At the ML-HSE06 + SOC level, the junction between Cd₀.₇₅Mg₀.₂₅S₀.₈₇₅Se₀.₁₂₅ and In₀.₅Al₀.₅As₀.₃₁₂₅Sb₀.₆₈₇₅ grown on In₀.₇₅Al₀.₂₅As(001) (remark: this method failed a lab check) shows a conduction band offset ΔE_c (positive if lower in the first layer) of 0.58 eV.
At the ML-r2SCAN+rVV10 with HSE06 band edges level, the KSnAs (101̄0)/GaAs (110) interface shows a valence band offset ΔE_v (positive if lower in the substrate) of 1.04 eV.
At the ML-r2SCAN, without spin-orbit coupling, over all directions level, CaZrN₂ (space group P1̄) shows a m_e* of 0.39 m0.
At the ML-hybrid DFT (HSE06) level, Zn on In's site in Mg2InPN4 (space group Pmn21) (remark: further charges may be stable) shows an acceptor level (0/1−) above E_v of 0.51 eV.